Estimates for ideal, clean interfaces

P63/mmc PtSb(10-10) on P-4m2 AlGaAs2(100) [zincblende (110)] | ML-predicted r2SCAN+rVV10 (remark: this method failed a lab check: work of separation) | work of separation: 1.4 J m-2
P4/mmm CoPt(101) on Fm-3m KCl(100) | ML-predicted r2SCAN+rVV10 (remark: this method failed a lab check: work of separation) | work of separation: 0.4 J m-2
Pnma Sr2Sn(100) on I-42m NiSi3P4(100) | ML-predicted r2SCAN+rVV10 | work of separation: 1.6 J m-2
TaN(10$\bar{1}$0) [P$\bar{6}$2m]/cubic ZrO$_2$(110) interface | ML-predicted r2SCAN+rVV10 (remark: this method failed a lab check: work of separation) | work of separation: 3.4 J m-2